Wherever a method is named below, the value is a machine-learned estimate of what it would give, not a calculation or measurement. Some random noise has been added.

At the ML-estimated r2SCAN level, the interface segregation energy (lowest-energy interface site minus semiconductor bulk site) for an extra S atom between lattice sites located at the Si(111)/Pd2Ge boundary (remark: an idealized interface) is about -0.96 eV.
At the ML-estimated HSE06 level, the incremental interstitial binding energy for the defect in silicon made by adding an extra Pd atom between lattice sites to a dopant-vacancy complex of composition Sn2V (remark: all defects neutral) is 2.9 eV.
The table lists the ML-estimated HSE06 neutral-pair binding energy (positive when the pair is more stable than its separate neutral parts) for a complex of substitutional Nb on the Ge site and the Ca-on-Ge substitution at nearest-neighbour separation in SiGe, ordered as zinc blende (the real alloy is random) as 1.86 eV.
The binding energy (energy released when two neutral defects form a neutral pair) that ML-estimated HSE06 assigns to substitutional Se adjacent to the C_i defect in Ge (Fd-3m) is 2.04 eV.
For the binding energy (energy released when two neutral defects form a neutral pair) of a single As atom replacing Ge with As on a host lattice site as its nearest neighbour in germanium, ML-estimated HSE06 yields about 0.1 eV.
The ML-estimated HSE06 pair binding strength (energy by which the neutral pair lies below its separate neutral constituents) for the 1NN complex of the N-on-O substitution with Cd at a site normally held by Hf in polar orthorhombic HfO2 is 0.7 eV.
Within ML-estimated r2SCAN, the solute segregation energy (energy with the dopant at its preferred interface site less that with it in the semiconductor) for Mg at a site normally held by Si sitting between the Rh2Si (Co2Si type) film and the Si(111) surface (remark: an idealized interface) comes to -3.8 eV.
Going by ML-estimated HSE06, the complex binding energy (sum of the two neutral formation energies minus that of the neutral pair) for interstitial Zr immediately neighbouring one Pt atom in an interstitial position in SiC (P63mc) should be about 3.4 eV.
For S occupying one Si site located at the Si(111)/Zr5Si3 boundary (remark: an idealized interface), we find the ML-estimated r2SCAN minimum segregation energy (interface minus semiconductor interior, at the most favourable site) to be -3.25 eV.
Based on ML-estimated r2SCAN, the relaxed work of separation for a layer of RuAl(110) on a substrate of spinel-type MgAl2O4(001) with 2.3 H atoms per square nanometre sandwiched between them (remark: not checked against measurements) is estimated at 0.33 J/m2.
